Crystal; Theory; Remark; Reversible work per unit area to separate the interface into two free surfaces [J/m²]
Pb(111) deposited on rock salt-type KCl(001); ML-r2SCAN+rVV10; this method failed a lab check; 0.2
Nb(110) deposited on ilmenite-type ZnTiO3(10−14); ML-r2SCAN+rVV10; this method failed a lab check; 2.4
Cd(0001) on MoO3(100) (molybdite structure); ML-r2SCAN+rVV10; this method failed a lab check; 0.6
RuAl(110) on Sr-ended SrHfO3(101) (orthorhombic perovskite structure); ML-r2SCAN+rVV10; this method failed a lab check; 1.1